Surrogate-model predictions

In(101) with a HoTe(100) overlayer was studied in ML-estimated r2SCAN+rVV10, where its ideal work of separation equals 1 J m-2.